Estimates for ideal, clean interfaces

rhombohedral AgScO<sub>2</sub>(01-12) with a tetragonal Hf<sub>2</sub>Si(101) overlayer
functional: ML-r²SCAN+rVV10
remark: this method failed a lab check: work of separation
interfacial work of separation: 2.31 J m-2